Surrogate-model predictions

estimated r2SCAN+rVV10 predicts that Pm-3m TiRu(110) on top of P63/m Nb3S4(10-10) has a work of separation per unit area of 2.34 J/m².